Surrogate-model predictions

NiAs-type RhTe(10-11) on an orthorhombic La3TaO7(001) substrate was studied in surrogate r2SCAN+rVV10 (remark: this method failed a lab check: work of separation), where its work of separation equals 1.2 J/m².
Within surrogate r2SCAN+rVV10, cubic LaMg(110) on a rhombohedral Ba2NF(01-12) substrate (remark: this method failed a lab check: work of separation) is found to have a work of separation of 0.33 J/m².
Within surrogate r2SCAN+rVV10, In(101) on a KBr(001) substrate (remark: this method failed a lab check: a work of adhesion's change between two substrates) is found to have a work of separation of 0.26 J/m².
rhombohedral PdCoO2(0001) on an orthorhombic ZrSi(001) substrate was studied in surrogate r2SCAN+rVV10, where its work of separation equals 4.88 J/m².